These calculated values have been blurred a little, so none is exact.

With approximate r²SCAN, the ΔEm for 3D migration for Pd hopping between interstitial positions in aluminum arsenide (AlAs) (charge state 0) (remark: The lowest form's or the saddle's largest moves, in the smaller cell and then in HSE06, add up to over 0.8 Å, so HSE06's value is less sure) is about 0.00 eV.
Estimated ΔEm for 3D migration for Sn hopping between interstitial positions in tetragonal strontium titanate (I4/mcm, charge state +4) (approximate r²SCAN): about 2.17 eV.
The short answer is that the approximate HSE ΔEm for 3D migration for Pt hopping between interstitial positions in fluorite-type calcium fluoride (Fm3̄m, charge state 0) is 1.3 eV.
In this work, the ΔEm for 3D migration for O migration by the vacancy mechanism in SiC (F-43m, 3C, on Si's site, paired with a vacancy of Si, charge -2, unpaired electrons: 2) (remark: If the spin changes on the way, to 0 unpaired electrons, the barrier in r2SCAN could be as low as 6.79 eV; If the spin changes on the way, to 0 unpaired electrons, the barrier in HSE06 could be as low as 6.85 eV; In r2SCAN, in the smaller cell, this record's own spin lies at only 7.41 eV at the highest saddle of the path with 0 unpaired electrons) at the approximate HSE level is about 7.91 eV.
Next is Br migration by the interstitial mechanism in MoS2 (P63/mmc, bulk 2H, charge -1) (remark: r2SCAN's barrier changed by -0.31 eV from the smaller supercell to the larger, so it may not be converged in the cell's size), where approximate r²SCAN puts the barrier to migration along the (0 0 1) plane at about 0.9 eV.
